ML estimates (not calculations):

Calculations on single-layer Sb2Te3 supported on PdTe2 with ML-r²SCAN+rVV10 with HSE06 band edges (remark: this method failed a lab check) yield an electron barrier height of 0.10 eV. Calculations on cubic SiGe (110) grown on M-GdNbO4 (010) with ML-r²SCAN+rVV10 (remark: this method failed a lab check) yield an interfacial work of separation of 0.85 J m⁻². Calculations on Ga7 Li3 N26 Y6 Zr9 (space group #36) with ML-r2SCAN yield a rigidity modulus of 102 GPa. With ML-r²SCAN+rVV10, we obtain for ordered Cs1.5K0.5FrI3 (space group #12) a me* of 0.35 m₀. With ML-HSE06, we obtain for C16H12Mn3N2O16 (space group #2) an estimated band gap Eg of 2.56 eV. With ML-r²SCAN+rVV10, we obtain for Nb (110) on NiSi (111) (MnP type) (remark: this method failed a lab check) an interfacial work of separation of 4.23 J m⁻². Calculations on Ga1 Ge4 (space group #2) with ML-r2SCAN yield a rigidity modulus of 44.9 GPa. With ML-r2SCAN, we obtain for a (010)-oriented Nb4 Pd5 Y8 Zn2 surface (space group #65) a surface energy γ of 1.15 J m⁻².